Within ML-r2SCAN+rVV10, the (10-11) surface of EuTa2WS6 (P-6) (from the bulk band edges) is found to have an ionisation energy of 4.4 eV.

The (01-12) surface of Ac6In8TcAs7S41 (P-3m1) (from the bulk band edges) was studied in ML-HSE06 hybrid DFT, where its ionisation energy equals 6.0 eV.

The (10-2) facet of Sr2CuTeO6 (strontium copper tellurate) (P21/c) (from the bulk band edges) was studied in ML-HSE06 hybrid DFT, where its ionisation energy equals 5.5 eV.

The (001) facet of BeSiAs2 (I-42d) (from the bulk band edges) was studied in ML-HSE06 hybrid DFT, where its ionisation energy equals 5.8 eV.

The (10-11) facet of CaMg2FeH8 (P-3m1) (from the bulk band edges) was studied in ML-r2SCAN meta-GGA, where its ionisation energy equals 4.4 eV.

Within ML-r2SCAN meta-GGA, the (010) surface of Be2PN3 (Cmc21) (from the bulk band edges) is found to have an ionisation energy of 6.8 eV.

The (103) facet of CCuAl2S4 (I-42m) (from the bulk band edges) was studied in ML-HSE06 hybrid DFT, where its ionisation energy equals 6.2 eV.

Within ML-r2SCAN meta-GGA, the (100) facet of SrSc(CN2)2 (Pbca) (from the bulk band edges) is found to have an ionisation energy of 4.6 eV.

The (001) facet of BiCrO4F (C2/m) (from the bulk band edges) was studied in ML-HSE06 hybrid DFT, where its ionisation energy equals 9.0 eV.

Within ML-HSE06 hybrid DFT, the (001) facet of TlAl3As2Se2 (P-4m2) (from the bulk band edges) is found to have an ionisation energy of 4.4 eV.

Within ML-HSE06 hybrid DFT, the (100) facet of In2As3P3O18 (C2/c) (from the bulk band edges) is found to have an ionisation energy of 9.6 eV.

Within ML-r2SCAN meta-GGA, the (012) surface of Ba6NaLa2In2P13 (P21) (from the bulk band edges) is found to have an ionisation energy of 3.7 eV.

Within ML-r2SCAN meta-GGA, the (011) facet of LuInO3 (Ibca) (from the bulk band edges) is found to have an ionisation energy of 5.8 eV.

The (10-2) facet of WTe2SO12 (P-1) (from the bulk band edges) was studied in ML-HSE06 hybrid DFT, where its ionisation energy equals 9.7 eV.

The (010) facet of Rb2WO4 (rubidium tungstate) (Pnma) (from the bulk band edges) was studied in ML-r2SCAN meta-GGA, where its ionisation energy equals 7.0 eV.

The (111) facet of K9Ga25As20 (P-43m) (from the bulk band edges) was studied in ML-r2SCAN+rVV10, where its ionisation energy equals 3.6 eV.

Within ML-r2SCAN meta-GGA, the (101) facet of La2HfGa2SnO10 (P4/mbm) (from the bulk band edges) is found to have an ionisation energy of 6.3 eV.

The (001) facet of RbCaPO4 (Pnma) (from the bulk band edges) was studied in ML-HSE06 hybrid DFT, where its ionisation energy equals 5.8 eV.

The (100) facet of Rb(O2)2 (P21/c) (from the bulk band edges) was studied in ML-HSE06 hybrid DFT, where its ionisation energy equals 6.1 eV.

The (110) facet of NaBP2S6 (Fdd2) (from the bulk band edges) was studied in ML-r2SCAN meta-GGA, where its ionisation energy equals 6.6 eV.

The (010) surface of Gd2SiO5 (P21/c) (from the bulk band edges) was studied in ML-r2SCAN meta-GGA, where its ionisation energy equals 6.7 eV.

Within ML-r2SCAN meta-GGA, the (104) facet of Li2TiGeO5 (P4/nmm) (from the bulk band edges) is found to have an ionisation energy of 7.1 eV.

The (11-1) facet of SrZnGe2O6 (C2/c) (from the bulk band edges) was studied in ML-r2SCAN meta-GGA, where its ionisation energy equals 6.7 eV.

The (100) surface of SrB2C2 (I4/mcm) (from the bulk band edges) was studied in ML-HSE06 hybrid DFT, where its ionisation energy equals 3.3 eV.

The (101) surface of AgZn2YS4 (I-42m) (from the bulk band edges) was studied in ML-HSE06 hybrid DFT, where its ionisation energy equals 6.5 eV.

The (001) surface of BaGeTiS4 (P21/m) (from the bulk band edges) was studied in ML-r2SCAN+rVV10, where its ionisation energy equals 4.9 eV.

The (40-1) facet of LaAs(PO4)2 (C2) (from the bulk band edges) was studied in ML-r2SCAN+U, where its ionisation energy equals 7.9 eV.

The (100) surface of In27SbP26 (F-43m) (from the bulk band edges) was studied in ML-r2SCAN+rVV10, where its ionisation energy equals 4.9 eV.

Within ML-r2SCAN meta-GGA, the (100) facet of Sc3Cu5Sn4PtS11 (Imm2) (from the bulk band edges) is found to have an ionisation energy of 4.9 eV.

The (100) facet of K5(AsO4)Te (P4/nmm) (from the bulk band edges) was studied in ML-HSE06 hybrid DFT, where its ionisation energy equals 3.2 eV.

The (041) facet of Sr2Mn2O5 (Pbam) (from the bulk band edges) was studied in ML-r2SCAN meta-GGA, where its ionisation energy equals 4.3 eV.

Within ML-HSE06 hybrid DFT, the (310) surface of Ag2CdGeSe4 (Pna21) (from the bulk band edges) is found to have an ionisation energy of 6.1 eV.